Crystal  Space group  System  Theory  Remark  (-/0) CTL above the VBM [eV]
SrLa2Al2O7  I4/mmm  Fe dopant on an Al site  ML-r²SCAN with HSE06 band edges  further charges may be stable  3.55
Ba3CaSi2  Ibam  Li on Ca's site  ML-DD-RSH-CAM  further charges may be stable  0.00
MgSe (magnesium selenide)  R3m  missing Se atom  ML-DD-RSH-CAM  further charges may be stable  4.40
HgS (mercury(II) sulfide)  P63mc  Li dopant on a Hg site  ML-HSE06 hybrid DFT  further charges may be stable  0.04